Calculated results with some random noise added

approximate HSE06 predicts that the Ca_Hf-Nb_Hf complex in monoclinic HfO2 (remark: the host may rearrange around Ca_Hf(0)) has a binding energy with pair and constituents neutral of 2.4 eV.

approximate HSE06 gives the nearest-neighbour configuration of a single H interstitial and the N_O substitutional defect in bixbyite Y2O3 a 0/-2 ionization level above the VBM of 4.42 eV.